Estimated by a model fitted to DFT

* antimony trisulfide (100) on Bi2In4S9(001): surrogate r²SCAN+rVV10 interfacial work of separation 0.5 J/m2
* Ta3S2(010) on Hf5Ge3(10-10): surrogate r²SCAN+rVV10 interfacial work of separation 2.1 J/m2
* cesium(100) on Co2AlSi2(01-11): surrogate r²SCAN+rVV10 interfacial work of separation 0.81 J/m2
* Fm-3m ZrN(100) on Pm-3m TiTc(100): surrogate r²SCAN+rVV10 interfacial work of separation 5.76 J/m2
* Cd(0001) on RhSi(110) (FeSi structure): surrogate r²SCAN+rVV10 (remark: this method has passed no lab check, and failed one on pairs that react) interfacial work of separation 1.56 J/m2
* cobalt(0001)/sodium fluoride (001): surrogate r²SCAN+rVV10 (remark: this method failed a lab check: a work of adhesion's change between two substrates) interfacial work of separation 0.38 J/m2
* BaNbO3(111) on sodium bismuthate (0001): surrogate r²SCAN+rVV10 (remark: this method failed a lab check: work of separation) interfacial work of separation 6.86 J/m2
* R-3m KPrO2(0001) on P-3m1 SrMg2Sb2(0001): surrogate r²SCAN+rVV10 interfacial work of separation 0.35 J/m2
* TiGa3(112) on LaPb3(110): surrogate r²SCAN+rVV10 interfacial work of separation 1.54 J/m2
* ruthenium aluminide (110) on RbHoO2(10-14): surrogate r²SCAN+rVV10 (remark: this method failed a lab check: work of separation) interfacial work of separation 1.01 J/m2
* titanium trialuminide (101) on Y2BiO2(001): surrogate r²SCAN+rVV10 interfacial work of separation 2.3 J/m2
* nickel monoboride (110) on titanium nitride (100): surrogate r²SCAN+rVV10 interfacial work of separation 2.33 J/m2
* thallium(0001)/yttrium fluoride (010): surrogate r²SCAN+rVV10 (remark: this method failed a lab check: a work of adhesion's change between two substrates) interfacial work of separation 0.31 J/m2
* Im-3m Cr(100) on I4/mmm TiH2(101): surrogate r²SCAN+rVV10 interfacial work of separation 2.57 J/m2
* LiGa(110) on tungsten ditelluride (001): surrogate r²SCAN+rVV10 interfacial work of separation 0.56 J/m2
* Im-3m Li(110) on Fd-3m PrMg2(110): surrogate r²SCAN+rVV10 interfacial work of separation 1.31 J/m2
* Pm-3m BaZrO3(110) on I-42d AgGaSe2(101): surrogate r²SCAN+rVV10 interfacial work of separation 0.8 J/m2
* ruthenium(0001) on B13C2(0001): surrogate r²SCAN+rVV10 interfacial work of separation 3.93 J/m2
* Fm-3m K2Se(111) on I4/mmm Ca4P2O(001): surrogate r²SCAN+rVV10 interfacial work of separation 0.49 J/m2
* Hf2Ge(101) on tungsten disilicide (101): surrogate r²SCAN+rVV10 interfacial work of separation 3.53 J/m2
* hafnium tritelluride (001) on thulium(10-11): surrogate r²SCAN+rVV10 interfacial work of separation 2.3 J/m2
* P-3m1 TiSe2(0001) on I4/mmm Gd2BiO2(101): surrogate r²SCAN+rVV10 interfacial work of separation 0.91 J/m2
* rubidium oxide (100) on gallium phosphate (10-12): surrogate r²SCAN+rVV10 interfacial work of separation 1.04 J/m2
* scandium antimonide (100) on gold(111): surrogate r²SCAN+rVV10 interfacial work of separation 1.6 J/m2